formula & symmetry & theory & result \\
\hline
Tl$_7$Hg$_2$ (0001) surface & P-3m1, No. 164 & ML-r2SCAN & surface energy 0.29 J/m2 \\
Cr$_6$ScTe$_8$ (01-11) surface & P-3m1, No. 164 & ML-r2SCAN+rVV10 & electron work function 4.50 eV \\